Estimates, from a fitted model

compound | ML-estimated band gap [eV]
NaLi₃In₄Te₈ 1.6
AlAs₀.₉₈Sn₀.₀₂ 2.1
AgMg2InSe4 2.1
Na₂Hg(SnS₃)₂ 2.6
Sr(ReO₄)₂ (P-3m1) 4.2
Ba₄ScAgSe₆ 2.1
Ba₂LiGaS₄ 3.5
Cs₂BaSe₂(H₂O)₂ 3.6
Lu3Zn2Sb3O14 4.2
GeH8Sb4Cl2O2 2.2
CsSn₀.₁₈Ge₀.₈₂Cl₃ 3.1
TbTmS₃ 2.2
Co₂BiVO₆ 1.9
SrGa₂SnSe₆ 2.0
K₃HSe 3.5
PtP₂Se₁.₈S₄.₂ 1.6
Li₀.₂₁Zn₀.₇₉Ge₁.₂Ga₀.₈N₃ 3.2
Y₀.₉₆Tb₀.₀₄Ag₃Te₃ 0.62
CsTa₃S₂O₁₂ 3.9
MgGeAs₂ 1.5
Nb₀.₉V₀.₁S₃ 1.1
Ba4Ga4Ge0.99Se12Sn0.01 2.3
Ba0.9Mn0.1Te 2.6
RbCd2BBr2O3 4.7
Ga0.5Al0.5Te 1.6
K₁.₉₉Na₀.₀₁HgSnTe₄ 1.1
HSb(SO₄)₂ 4.8
Li₃NbI₈O₂₄ 3.3
NaHgSnGeSe₅ 1.9
Ba₃SrGa₄O₁₀ 4.5
ZnSe0.96O0.04 2.5
Rb₂GeB₃.₂Sb₀.₈O₉ 4.2